Values estimated by a neural network for real and hypothetical materials.

ML-HSE06+SOC run on AlAs0.375P0.625/Al0.1875Ga0.8125As0.75P0.25 on GaSb(001) (remark: this method failed a lab check) finished: valence-band offset (first layer minus the second layer) = -0.5 eV